Approximate values from a learned model for real and hypothetical materials (not calculations).

ZnAl(HAsO4)(AsO4)·2H2O (No. 4), (10-2)-oriented surface | ML-r2SCAN+rVV10 | surface energy 0.63 J/m2
Y3As2Se (No. 164), (01-12)-oriented surface | ML-r2SCAN+rVV10 | work function 3.00 eV
Cs5Ba4Nb4O16 (No. 63), (110)-oriented surface | ML-r2SCAN+rVV10 | surface energy 0.41 J/m2
a-Al22Pb78 | ML-r2SCAN+rVV10 (remark: a learned potential made the glass) | Young's modulus 32.4 GPa